Throughout this document, values are a machine-learned model's estimates of what the named functional would produce, not calculations or measurements. Some random noise has been added.

The pair binding energy (energy of the isolated neutral defects minus that of the neutral pair) that ML-predicted HSE06 assigns to the nearest-neighbour pair of the Na-on-Ge substitution and an interstitial Au atom in SiGe, ordered as zinc blende (the real alloy is random) is about 4.04 eV.
The relaxed work of separation (cost per unit area of detaching the film, with the impurity on the more favourable face) that ML-predicted r2SCAN+rVV10 assigns to the Ta(110)-on-baddeleyite-type HfO2(001) interface carrying 5.1e14 S atoms per square centimetre (remark: this method failed a lab check: a work of adhesion's change between two substrates) is 1.01 J/m2.
For the work of separation (relaxed separated slabs minus the joined interface, per unit area, with the impurity on its preferred side) for Be(0001) on B-ended TaB2(0001) (aluminium diboride structure) with S at a dose of 1.2e15 cm^-2 between them (remark: this method has passed no lab check, and failed one on pairs that react), the ML-predicted r2SCAN+rVV10 value is about 0.86 J/m2.
Note on monolayer MoS2 containing the Hf-on-Mo substitution and H on the S sublattice as nearest neighbours: binding energy (neutral pair relative to its separate neutral parts, positive if bound) with ML-predicted HSE06 is 1.1 eV.
If ML-predicted r2SCAN is used for Mo(110) on tetragonal zirconia-type HfO2(001) with S at a coverage of 1 ML between them (remark: not checked against measurements), the resulting work of separation after relaxation is 0.1 J/m2.
In this work, the defect-pair binding energy for F on the P sublattice immediately neighbouring interstitial Cr in GaP (F-43m) (remark: all defects neutral) at the ML-predicted HSE06 level is about 1.71 eV.
If you need the minimum segregation energy (interface minus semiconductor interior, at the most favourable site) for H at an interstitial site at the Ge(001) face beneath a layer of RhGe (remark: an idealized interface), ML-predicted r2SCAN gives -1.9 eV.
For Si containing substitutional O on the Si site and the Be-on-Si substitution as nearest neighbours, the ML-predicted HSE06 neutral-pair binding energy (positive when the pair is more stable than its separate neutral parts) is 2.03 eV.
The ML-predicted HSE06 number for the binding energy (drop in energy from two distant neutral defects to one neutral pair) of a pair of adjacent defects in germanium comprising the Mo_Ge substitutional defect and Hf on a host lattice site is 1.4 eV.
Evaluating the defect binding energy (pair and separate parts all uncharged, positive means bound) for Si substituting for In in the first coordination shell of an interstitial Mo atom in InGaAs2 with ML-predicted HSE06 gives about 0.5 eV.
Within the ML-predicted r2SCAN approximation, the relaxed separation energy per unit area for NiAl(110) on Y-ended YB2(11-21) (aluminium diboride structure) with 0.17 ML of Cl trapped beneath the film (remark: not checked against measurements) takes the value 0.6 J/m2.
